A fitted model's guesses for materials that may not exist (not calculations):

We ran ML-r2SCAN+rVV10 with HSE06 band edges on substitutional silver on the zinc site in ordered Mg0.5Zn0.5Te (No. 122) (under the most favorable growth conditions for the defect) (remark: further charges may be stable) and found that its midgap formation energy is 0.01 eV.
When Ac2La4Te3S3 (No. 8) is calculated with ML-r2SCAN+rVV10, the predicted band gap is 0.00 eV.